Task: estimate the ML-DFT (r2SCAN) result for CuF4Tl [I4/mcm, no. 140] (remark: without LO-TO splitting).
Answer: highest phonon wavenumber at q = 0 (without LO–TO splitting) 494 1/cm

Q: What does ML-hybrid DFT (HSE06) give for NbO4Ta [I41/a, no. 88] (remark: without LO-TO splitting)?
A: The highest phonon wavenumber at q = 0 (without LO–TO splitting) is 785 1/cm.

Q: What does ML-DFT (r2SCAN) give for B2ErN4Nd [R32, no. 155] (remark: without LO-TO splitting)?
A: The highest phonon wavenumber at q = 0 (without LO–TO splitting) is 1333 1/cm.

Q: What does ML-DFT (r2SCAN) give for AgCsF6Sn [P312, no. 149] (remark: without LO-TO splitting)?
A: The highest phonon wavenumber at q = 0 (without LO–TO splitting) is 522 1/cm.

Task: estimate the ML-r2SCANh result for Al14Ca11O32 [C2, no. 5] (remark: without LO-TO splitting).
Answer: highest phonon wavenumber at q = 0 (without LO–TO splitting) 943 1/cm

Q: What does ML-DFT (r2SCAN) give for Sc5Zr [P6322, no. 182] (remark: without LO-TO splitting)?
A: The highest phonon wavenumber at q = 0 (without LO–TO splitting) is 225 1/cm.

Task: estimate the ML-DFT (r2SCAN) result for Bi15O64SbV16 [I-4m2, no. 119] (remark: without LO-TO splitting).
Answer: highest phonon wavenumber at q = 0 (without LO–TO splitting) 940 1/cm

Task: estimate the ML-DFT (r2SCAN) result for Ca2Ga2N4Sr [Cm, no. 8] (remark: without LO-TO splitting).
Answer: highest phonon wavenumber at q = 0 (without LO–TO splitting) 673 1/cm

Task: estimate the ML-r2SCAN+rVV10 result for Ac2CuSbTe2Se3 [Pnma] (remark: without LO-TO splitting).
Answer: highest phonon wavenumber at q = 0 (without LO–TO splitting) 205 1/cm

Q: What does ML-DFT (r2SCAN) give for O8Sr2Ti3 [C2/m, no. 12] (remark: without LO-TO splitting)?
A: The highest phonon wavenumber at q = 0 (without LO–TO splitting) is 689 1/cm.

Task: estimate the ML-r2SCAN+U result for FeO4Pr2 [Fd-3m, no. 227] (remark: without LO-TO splitting).
Answer: highest phonon wavenumber at q = 0 (without LO–TO splitting) 569 1/cm

Q: What does ML-r2SCAN+rVV10 give for C15H16INO3 [P21, no. 4] (remark: without LO-TO splitting)?
A: The highest phonon wavenumber at q = 0 (without LO–TO splitting) is 3251 1/cm.

Task: estimate the ML-DFT (r2SCAN) result for BBaF2GaO3 [P63/m, no. 176] (remark: without LO-TO splitting).
Answer: highest phonon wavenumber at q = 0 (without LO–TO splitting) 1284 1/cm

Q: What does ML-DFT (r2SCAN) give for BaF8Pd2Ra [P-1, no. 2] (remark: without LO-TO splitting)?
A: The highest phonon wavenumber at q = 0 (without LO–TO splitting) is 514 1/cm.

Task: estimate the ML-DFT (r2SCAN) result for Cu4MoO5 [P4/nmm, no. 129] (remark: without LO-TO splitting).
Answer: highest phonon wavenumber at q = 0 (without LO–TO splitting) 811 1/cm

Task: estimate the ML-r2SCAN+U result for Cs3CaTiWF14 [P4/mmm] (remark: without LO-TO splitting).
Answer: highest phonon wavenumber at q = 0 (without LO–TO splitting) 659 1/cm

Task: estimate the ML-r2SCAN+rVV10 result for BeK4P14 [P1, no. 1] (remark: without LO-TO splitting).
Answer: highest phonon wavenumber at q = 0 (without LO–TO splitting) 560 1/cm

Q: What does ML-r2SCAN+rVV10 give for AgAsNa2S4 [P21/c, no. 14] (remark: without LO-TO splitting)?
A: The highest phonon wavenumber at q = 0 (without LO–TO splitting) is 419 1/cm.

Q: What does ML-r2SCAN+rVV10 give for K2AgBr3 [Pnma] (remark: without LO-TO splitting)?
A: The highest phonon wavenumber at q = 0 (without LO–TO splitting) is 160 1/cm.

Q: What does ML-r2SCAN+rVV10 give for S2SeSr4Te [P2/m, no. 10] (remark: without LO-TO splitting)?
A: The highest phonon wavenumber at q = 0 (without LO–TO splitting) is 224 1/cm.

Task: estimate the ML-DFT (r2SCAN) result for CuMgS2 [P-4m2, no. 115] (remark: without LO-TO splitting).
Answer: highest phonon wavenumber at q = 0 (without LO–TO splitting) 357 1/cm

Q: What does ML-r2SCAN+rVV10 give for S6Te2Zr [C2/m, no. 12] (remark: without LO-TO splitting)?
A: The highest phonon wavenumber at q = 0 (without LO–TO splitting) is 343 1/cm.

Q: What does ML-r2SCAN+U give for SrMgCo(NbO4)2 [P-1] (remark: without LO-TO splitting)?
A: The highest phonon wavenumber at q = 0 (without LO–TO splitting) is 839 1/cm.

Task: estimate the ML-HSEsol result for Li2ZnGeS4 [I-4] (remark: without LO-TO splitting).
Answer: highest phonon wavenumber at q = 0 (without LO–TO splitting) 417 1/cm